## PbSeO3 (lead(II) selenite) [Pnma, No. 62]
ML-r²SCAN results
elastic constant C66: 21.6 GPa